Estimated by a model fitted to DFT

* zinc-blende carborundum, N–S defect pair (N<sub>i</sub>–S<sub>Si</sub>): estimated HSE06 (remark: shallow levels aren't counted) transition level ε(0/1+) measured from the VBM 2.16 eV
* monoclinic hafnium dioxide, Ta–Fe defect pair (Ta<sub>Hf</sub>–Fe<sub>Hf</sub>): estimated HSE06 E<sub>b</sub> (positive means attraction) for Fe<sub>Hf</sub><sup>2-</sup> + Ta<sub>Hf</sub><sup>0</sup> ⇌ (Fe<sub>Hf</sub>-Ta<sub>Hf</sub>)<sup>2-</sup> 0.16 eV
* monoclinic zirconium oxide, Li–La defect pair (Li<sub>Zr</sub>–La<sub>Zr</sub>): estimated HSE06 E<sub>b</sub> (positive means attraction) for La<sub>Zr</sub><sup>1-</sup> + Li<sub>Zr</sub><sup>1+</sup> ⇌ (La<sub>Zr</sub>-Li<sub>Zr</sub>)<sup>0</sup> 1.45 eV
* h-boron nitride, S–Li defect pair (S<sub>N</sub>–Li<sub>B</sub>): estimated HSE06 (remark: shallow levels aren't counted) transition level ε(1-/0) measured from the VBM 1.9 eV
* low quartz (silicon(IV) oxide), K–vacancy defect pair (K<sub>i</sub>–Vac<sub>O</sub>): estimated HSE06 E<sub>b</sub> (positive means attraction) for Vac<sub>O</sub><sup>0</sup> + K<sub>i</sub><sup>1+</sup> ⇌ (Vac<sub>O</sub>-K<sub>i</sub>)<sup>1+</sup> 0.15 eV
* alpha-aluminium oxide in R-3c, Sr–F defect pair (Sr<sub>Al</sub>–F<sub>O</sub>): ML-estimated HSE06 E<sub>b</sub> (positive means attraction) for F<sub>O</sub><sup>1+</sup> + Sr<sub>Al</sub><sup>1-</sup> ⇌ (F<sub>O</sub>-Sr<sub>Al</sub>)<sup>0</sup> 1.1 eV
* zinc-blende gallium monoarsenide in F-43m, Ni–Ga defect pair (Ni<sub>i</sub>–Ga<sub>i</sub>): surrogate HSE06 (remark: shallow levels aren't counted) transition level ε(1+/3+) measured from the VBM 0.34 eV
* Cu2O in Pn-3m, Cl on O's site next to F on O's site: surrogate HSE06 (remark: shallow levels aren't counted) transition level ε(0/2+) measured from the VBM 0.5 eV
* carbon (C) in Fd-3m, Cl–N defect pair (Cl<sub>i</sub>–N<sub>C</sub>): ML-estimated HSE06 E<sub>b</sub> (positive means attraction) for N<sub>C</sub><sup>1+</sup> + Cl<sub>i</sub><sup>0</sup> ⇌ (N<sub>C</sub>-Cl<sub>i</sub>)<sup>1+</sup> 2.02 eV